rhombohedral Mg4RhAu2 (R-3m)
functional: ML-r²SCAN
plasma frequency: 5.06 eV